Surrogate-model predictions for possibly hypothetical materials (not first-principles results).

We ran ML-r2SCAN meta-GGA on Cu<sub>3</sub>Ga in contact with ZrO<sub>2</sub> (remark: a learned potential made the glass; this method failed a lab check) and found that its effective workfunction Φ<sub>eff</sub> is 4.08 eV.
We ran ML-r2SCAN meta-GGA on Cu3Al on amorphous HfO2 (remark: a learned potential made the glass; this method failed a lab check) and found that its effective workfunction Φ<sub>eff</sub> is 3.85 eV.
When SbBi in contact with ZrO<sub>2</sub>, interfacial oxygen 2 nm⁻² is calculated with ML-r2SCAN meta-GGA (remark: a learned potential made the glass; this method failed a lab check), the effective workfunction Φ<sub>eff</sub> is 4.60 eV.
When crystalline WZrN<sub>2</sub> in contact with ZrO<sub>2</sub>, interfacial oxygen 7 nm⁻² is calculated with ML-r2SCAN meta-GGA (remark: a learned potential made the glass; this method failed a lab check), the effective workfunction Φ<sub>eff</sub> is 4.42 eV.
When TaRu on amorphous SiO2 is calculated with ML-r2SCAN meta-GGA (remark: a learned potential made the glass; this method failed a lab check), the effective workfunction Φ<sub>eff</sub> is 4.17 eV.
When largely disordered BaMo in contact with ZrO<sub>2</sub> is calculated with ML-r2SCAN meta-GGA (remark: a learned potential made the glass; this method failed a lab check), the effective workfunction Φ<sub>eff</sub> is 3.49 eV.
When crystalline Ta<sub>3</sub>Ir in contact with HfO<sub>2</sub>, interfacial oxygen 7 nm⁻² is calculated with ML-r2SCAN meta-GGA (remark: a learned potential made the glass; this method failed a lab check), the effective workfunction Φ<sub>eff</sub> is 4.14 eV.
When TiRu in contact with ZrO<sub>2</sub> is calculated with ML-r2SCAN meta-GGA (remark: a learned potential made the glass; this method failed a lab check), the effective workfunction Φ<sub>eff</sub> is 3.94 eV.